{"compound": "AuY", "space_group": "#221", "method": "ML-r²SCAN", "ε_2^inter(1.25 eV)": 11.7}
{"compound": "Ca3Ga4Ir6La5Zn7", "space_group": "#164", "method": "ML-r²SCAN", "ε_2^inter(1.25 eV)": 26.7}
{"compound": "InLa2Rh", "space_group": "#123", "method": "ML-r²SCAN", "ε_2^inter(1.25 eV)": 25.9}
{"compound": "Au4Ni7OV4", "space_group": "#83", "method": "ML-r²SCAN", "ε_2^inter(1.25 eV)": 40.9}
{"compound": "Bi9Li2O16S8Si", "space_group": "#59", "method": "ML-r²SCAN", "ε_2^inter(1.25 eV)": 0.594}
{"compound": "Mg3CePt4", "space_group": "P4/mmm", "method": "ML-r²SCAN", "ε_2^inter(1.25 eV)": 33.1}
{"compound": "Al2Co13Rh4Tl3Zn", "space_group": "#123", "method": "ML-r²SCAN", "ε_2^inter(1.25 eV)": 33.4}
{"compound": "Zr3Ga", "space_group": "Pm-3m", "method": "ML-r²SCAN", "ε_2^inter(1.25 eV)": 39.2}
{"compound": "N5Sc3Zr2", "space_group": "#71", "method": "ML-r²SCAN", "ε_2^inter(1.25 eV)": 1.51}
{"compound": "Cu2NiZn4", "space_group": "#166", "method": "ML-r²SCAN", "ε_2^inter(1.25 eV)": 23.0}
{"compound": "Ca2Cu3Ni", "space_group": "#25", "method": "ML-r²SCAN", "ε_2^inter(1.25 eV)": 17.0}
{"compound": "NbNi2AuN", "space_group": "P4/mmm", "method": "ML-r²SCAN", "ε_2^inter(1.25 eV)": 24.3}
{"compound": "LaNi3Y", "space_group": "#155", "method": "ML-r²SCAN", "ε_2^inter(1.25 eV)": 33.6}
{"compound": "Ba2CoCu2LaO7", "space_group": "#47", "method": "ML-r²SCAN", "ε_2^inter(1.25 eV)": 3.80}
{"compound": "Au4Cu2La3", "space_group": "#12", "method": "ML-r²SCAN", "ε_2^inter(1.25 eV)": 29.5}
{"compound": "Fe4La3Pt2", "space_group": "#12", "method": "ML-r²SCAN", "ε_2^inter(1.25 eV)": 29.7}